## cubic BaF2(110)/trigonal Se(10-10)
ML-r2SCAN+rVV10 with HSE06 band edges results
VBO (BaF2 − Se): -3.40 eV